Surrogate-model predictions for real and hypothetical materials.

ML-DFT (r2SCAN) run on RuNi7Cu7Ba17N10 (space group #139) finished: smallest intraband plasma frequency = 0.64 eV
ML-DFT (r2SCAN) run on Ga3Co2Pd3 (space group #65) finished: smallest intraband plasma frequency = 3.71 eV
ML-DFT (r2SCAN) run on Sn5Sr4Si2 (space group #10) finished: smallest intraband plasma frequency = 2.71 eV
ML-DFT (r2SCAN) run on ScGe3Be4 (space group #63) finished: smallest intraband plasma frequency = 3.03 eV
ML-DFT (r2SCAN) run on Ta2ZrHfGe2 (space group #107) finished: smallest intraband plasma frequency = 3.51 eV
ML-DFT (r2SCAN) run on Ga3Ni4Tm2 (space group #64) finished: smallest intraband plasma frequency = 2.88 eV
ML-DFT (r2SCAN) run on AlTiW2 (space group #194) finished: smallest intraband plasma frequency = 3.49 eV
ML-DFT (r2SCAN) run on Al2Cu3Pd4 (space group #164) finished: smallest intraband plasma frequency = 4.87 eV
ML-DFT (r2SCAN) run on WIn3Sr12 (space group #123) finished: smallest intraband plasma frequency = 1.24 eV
ML-DFT (r2SCAN) run on Sn3Pd2La3 (space group #63) finished: smallest intraband plasma frequency = 1.60 eV
ML-DFT (r2SCAN) run on Rh4Ru3FeHf4Tm4 (space group #44) finished: smallest intraband plasma frequency = 2.83 eV
ML-r2SCAN+rVV10 run on ordered ThSe0.25S0.75 (space group #65) finished: smallest intraband plasma frequency = 3.66 eV